Estimated by a model fitted to DFT

[estimated HSE06] 4H-SiC, As substituting for Si next to S in place of one C atom (remark: shallow levels aren't counted): thermodynamic charge transition level (+3/+2) from the valence band = 1.29 eV